Surrogate-model predictions for known or invented materials

According to ML-r2SCAN meta-GGA, Rb<sub>3</sub>Nb<sub>5</sub>V<sub>7</sub>SBrO<sub>30</sub> in P-42m has an effective mass of electrons of 3 m₀.
According to ML-r2SCAN meta-GGA, CsBaScWO<sub>6</sub> in P4/nmm has a ΔE<sub>f</sub> of -3.0 eV per atom.
At the ML-r2SCAN+rVV10 level, Si<sub>24.5</sub>Y<sub>10.8</sub>Al<sub>6.2</sub>O<sub>26.3</sub>N<sub>32.2</sub> glass (remark: a learned potential made the glass) shows a Young's modulus E of 151 GPa.
According to ML-r2SCAN meta-GGA, the (010) surface of Na3MnTi2Se6 in P-1 has a surface energy γ of 0.4 J/m2.
According to ML-r2SCAN with HSE06 band edges, a substitutional Si impurity at the N site in Sr<sub>2</sub>CrN<sub>3</sub> in P-1 (remark: further charges may be stable) has a transition level ε(1+/0) measured from the VBM of 0.5 eV.
According to ML-r2SCAN meta-GGA, the amorphous SiO<sub>2</sub>/HfO<sub>2</sub> interface modified by an oxide layer of 75 at.% Sr and 25 at.% Bi on a cation basis (remark: a learned potential made the glass; this method failed a lab check; the HfO2 is largely crystalline) has a threshold-voltage change (ΔV<sub>TH</sub>) of -1.14 V.
According to ML-r2SCAN+rVV10 with HSE06 band edges, the CaMg<sub>2</sub>Sb<sub>2</sub>(0001)/Nd<sub>2</sub>O<sub>3</sub>(0001) heterojunction (remark: 4f levels left out) has a VBO (CaMg<sub>2</sub>Sb<sub>2</sub> relative to Nd<sub>2</sub>O<sub>3</sub>) of 3.3 eV.
According to ML-r2SCAN+rVV10 on a learned potential's paths, Te interstitial migration in In<sub>2</sub>Te<sub>3</sub> in P6<sub>1</sub> (path: the easiest) has an activation barrier for hopping of 0.3 eV.
At the ML-r2SCAN+U level, Cu<sub>2</sub>NiV<sub>2</sub>O<sub>8</sub> in P-1 shows a predicted band-gap energy of 1.7 eV.
According to ML-r2SCAN+rVV10, Mg5ZnS4O2 in R-3m has a shear elastic modulus of 66 GPa.
At the ML-r2SCAN+rVV10 level, ordered Cs<sub>0.5</sub>Rb<sub>0.5</sub>LiPbCl<sub>6</sub> in P312 shows a predicted band-gap energy of 2.0 eV.
According to ML-r2SCAN meta-GGA, AuHfNi2Sb2 in I-42d has an ω<sub>p</sub> of 3.3 eV.